Values estimated by a neural network for possibly hypothetical materials:

crystal	space group	method	Drude plasma energy ħΩ_p [eV]
La12PdRh10Se	#6	ML-r²SCAN	2.37